Estimates for ideal, clean interfaces

crystal & theory & remark & result \\
\hline
Os(0001) on IrSi(011) (MnP structure) & estimated r²SCAN+rVV10 & this method has passed no lab check, and failed one on pairs that react & work of interfacial separation per unit area 4.08 J m⁻² \\
L12 ThRh3(100) on top of tetragonal TiAl(001) & estimated r²SCAN+rVV10 & - & interface separation energy 7.12 J m⁻² \\
cubic LaMg(100) on top of orthorhombic Al2TiO5(010) & estimated r²SCAN+rVV10 & this method failed a lab check: work of separation & interface separation energy 1.62 J m⁻² \\
cubic Laves phase MgCu2(100) on top of cubic Laves phase ScNi2(100) & estimated r²SCAN+rVV10 & - & interface separation energy 4.09 J m⁻² \\
cubic ZrMo2(100) on top of tetragonal ZnGa2Se4(100) & estimated r²SCAN+rVV10 & this method failed a lab check: work of separation & interface separation energy 2.81 J m⁻² \\
W(110) deposited on C40-type NbSi2(0001) & estimated r²SCAN+rVV10 & this method has passed no lab check, and failed one on pairs that react & work of interfacial separation per unit area 4.94 J m⁻² \\
Fm-3m GeTe(100) on I4/mcm SrS2(112) & estimated r²SCAN+rVV10 & - & interface separation energy 0.56 J m⁻² \\
P-4m2 Si3Ge(112) [diamond structure (110)] on P-4m2 AlGaAs2(100) [zincblende (110)] & estimated r²SCAN+rVV10 & - & interface separation energy 2.39 J m⁻² \\
trigonal HfS2(0001) on top of rhombohedral Ca2Pt3O8(0001) & estimated r²SCAN+rVV10 & - & interface separation energy 0.57 J m⁻² \\
cubic Ir(111) on top of cubic Laves phase NdPt2(100) & estimated r²SCAN+rVV10 & - & interface separation energy 3.77 J m⁻² \\
t-HfO2(001) on top of rhombohedral Sb2Te3(0001) & estimated r²SCAN+rVV10 & - & interface separation energy 0.37 J m⁻² \\
tetragonal Zr2Si(101) on top of defect chalcopyrite ZnAl2Se4(100) & estimated r²SCAN+rVV10 & this method failed a lab check: work of separation & interface separation energy 1.43 J m⁻² \\
cubic Laves phase LuIr2(100) on top of hexagonal BaAg5(11-21) & estimated r²SCAN+rVV10 & - & interface separation energy 2.64 J m⁻² \\
monoclinic Ta2Te3(20-1) on top of cubic Sc3InN(100) & estimated r²SCAN+rVV10 & - & interface separation energy 1.26 J m⁻² \\
antiperovskite Ti3AlC(111) on top of face-centered cubic Pt(111) & estimated r²SCAN+rVV10 & - & interface separation energy 5.95 J m⁻² \\
Fm-3m Al(110) on Cmcm V2B3(111) & estimated r²SCAN+rVV10 & - & interface separation energy 2.62 J m⁻² \\
hexagonal MoN(11-20) on top of cubic Rb2S(111) & estimated r²SCAN+rVV10 & this method failed a lab check: work of separation & interface separation energy 1.03 J m⁻² \\
Pm-3m NdZn(111) on F-43m BN(111)B & estimated r²SCAN+rVV10 & this method failed a lab check: work of separation & interface separation energy 2.88 J m⁻² \\
monoclinic NbAs2(20-1) on top of hexagonal Hf(0001) & estimated r²SCAN+rVV10 & - & interface separation energy 4.15 J m⁻² \\
cubic CoSi2(111) on top of cubic ZnS(110) & estimated r²SCAN+rVV10 & this method failed a lab check: work of separation & interface separation energy 0.82 J m⁻² \\
R3m MoS2(0001) on Ia-3 Ho2O3(110) & estimated r²SCAN+rVV10 & - & interface separation energy 0.47 J m⁻² \\
cubic ZrN(100) on top of hexagonal Mg(0001) & estimated r²SCAN+rVV10 & - & interface separation energy 1.3 J m⁻² \\
TiO2(110) [P4_2/mnm] on top of tetragonal HgCdTe2(112) [zincblende (110)] & estimated r²SCAN+rVV10 & - & interface separation energy 0.48 J m⁻² \\
P21/m Ir4Si5(001) on F-43m ZnSe(100) & estimated r²SCAN+rVV10 & this method failed a lab check: work of separation & interface separation energy 1.4 J m⁻² \\
cubic LuPd(100) on top of tetragonal Nb3B2(111) & estimated r²SCAN+rVV10 & - & interface separation energy 3.67 J m⁻² \\
I-42d AgAlTe2(103) on R-3m RbLaO2(0001) & estimated r²SCAN+rVV10 & - & interface separation energy 0.36 J m⁻² \\
CsCl-type HoMg(110) on top of orthorhombic PtSi(101) & estimated r²SCAN+rVV10 & - & interface separation energy 3.36 J m⁻² \\
face-centered cubic Au(110) on top of tetragonal ZnF2(100) & estimated r²SCAN+rVV10 & this method failed a lab check: work of separation & interface separation energy 0.46 J m⁻² \\
P4/mbm V3B2(100) on Cmcm YSi(111) & estimated r²SCAN+rVV10 & - & interface separation energy 3.21 J m⁻² \\
trigonal HfTe2(0001) on top of rhombohedral Bi(01-15) & estimated r²SCAN+rVV10 & - & interface separation energy 0.28 J m⁻² \\
tetragonal TlSe(100) on top of low-pressure Mg3BN3(10-10) & estimated r²SCAN+rVV10 & - & interface separation energy 0.82 J m⁻² \\
F-43m ThNiSn(110) on F-43m InSb(110) & estimated r²SCAN+rVV10 & - & interface separation energy 1.81 J m⁻² \\